Surrogate-model predictions

estimated HSE06 gives the C-on-O substitution with Sc on the In sublattice as its nearest neighbour in cubic In2O3 a pair binding energy for a Fermi level at mid-gap of 0.45 eV. ML-estimated HSE06 gives a complex of the Be_Sn substitutional defect and the F interstitial at nearest-neighbour separation in litharge-type SnO a binding energy, neutral complex from neutral partners of 0.67 eV. ML-predicted HSE06 predicts that Na on La's site next to interstitial Ni in hexagonal La2O3 (P-3m1) has an energy lowering upon pairing, Na_La(0) + Ni_i(+2) → Na_La–Ni_i(+2) of 1.09 eV. ML-HSE06 gives a vacancy left by a missing Si atom immediately neighbouring C at an interstitial site in diamond cubic Si (Fd-3m) an equilibrium binding energy at the conduction band's bottom of 2.72 eV. estimated HSE06 gives Lu on Hf's site next to a vacancy of Hf in HfO2 (Pca21) a complex binding energy, Lu_Hf(-1) + v_Hf(-2) → Lu_Hf–v_Hf(-3) of -0.08 eV. estimated HSE06 gives the 1NN complex of a vacancy on the Ga sublattice with an extra Li atom between lattice sites in wurtzite GaN a pair binding energy (v_Ga(-3) + Li_i(+1) → v_Ga–Li_i(-2)) of 3.37 eV. ML-HSE06 gives Y on Zr's site next to a vacancy of Zr in HfZrO4 (Pc) (an ordered alloy) a binding energy (positive if they attract) (Y_Zr(0) + v_Zr(0) → Y_Zr–v_Zr(0)) of 0.87 eV. ML-estimated HSE06 gives Hf on Sn's site next to Mg on Sn's site in cassiterite (SnO2) a binding energy evaluated at the conduction band's bottom of 0.25 eV. estimated HSE06 predicts that the nearest-neighbour pair of the Au_Ge substitutional defect and a single H interstitial in zinc-blende SiGe (F-43m) (an ordered alloy) has an equilibrium binding energy at the valence band's top of 0.63 eV. surrogate HSE06 gives a complex of one Cl atom in an interstitial position and Sb occupying one Si site at nearest-neighbour separation in 4H-SiC a defect-pair binding energy for Sb_Si(+1) + Cl_i(-1) → Sb_Si–Cl_i(0) of 0.55 eV. ML-HSE06 gives a complex of a boron atom occupying a zinc site and zirconium on the zinc site in wurtzite ZnO a binding energy evaluated at mid-gap of -0.61 eV. ML-predicted HSE06 gives a nearest-neighbor pair of an oxygen atom at an interstitial site and lanthanum at a zirconium site in monoclinic ZrO2 (P21/c) a binding energy (positive if they attract) (Fermi level at the host's own trapped hole's level) of 0.66 eV. surrogate HSE06 predicts that a lutetium atom occupying a gallium site beside lithium on the gallium site in beta-Ga2O3 (C2/m) has a binding energy associated with Li_Ga(0) + Lu_Ga(0) → Li_Ga–Lu_Ga(0) of 0.49 eV. ML-predicted HSE06 predicts that the In_Cd-Ti_Cd complex in zinc-blende CdTe has a pair binding energy at total charge +2 of -0.2 eV. ML-HSE06 gives the F_N substitutional defect as a nearest neighbour of the Co interstitial in bulk hexagonal BN a binding energy at E_F = the conduction band's bottom of 3.16 eV. ML-estimated HSE06 predicts that the Sc_Si substitutional defect as a nearest neighbour of the Si_Hf substitutional defect in hafnon, HfSiO4 has a reaction energy gain for Sc_Si(-1) + Si_Hf(0) → Sc_Si–Si_Hf(-1) of 0.83 eV. ML-estimated HSE06 gives a carbon atom occupying a germanium site next to a manganese interstitial in diamond-cubic Ge (Fd-3m) a binding energy for all-neutral constituents of 0.36 eV. ML-predicted HSE06 predicts that Te substituting for N next to a missing N atom in wurtzite AlN has a binding energy (positive if they attract) (Fermi level at mid-gap) of 0.35 eV. estimated HSE06 predicts that a nearest-neighbor pair of oxygen in place of one aluminum atom and copper on the aluminum site in sapphire (Al2O3) has a neutral binding energy of 2.93 eV. ML-estimated HSE06 gives a complex of Sn at a Si site and Sr in place of one Si atom in α-quartz SiO2 (P3221) a binding energy (positive if they attract) (Fermi level at the valence band's top) of 0.53 eV. ML-HSE06 predicts that As substituting for Al in the first coordination shell of a single Mg atom replacing Al in zinc-blende AlAs has a binding energy for all-neutral constituents of 1.53 eV. ML-HSE06 gives a complex of As at a Ga site and a La_Ga substitution in zinc-blende GaAs a binding energy (positive if they attract) (As_Ga(0) + La_Ga(0) → As_Ga–La_Ga(0)) of 0.27 eV. ML-estimated HSE06 gives Ag on Si's site next to Y on Si's site in β-Si3N4 a binding energy (positive if they attract) (between neutral defects) of 0.77 eV. surrogate HSE06 predicts that In at a Zn site next to an extra, interstitial Ni atom in zinc-blende ZnS (F-43m) has a binding energy for E_F pinned at the valence band's top of -1 eV.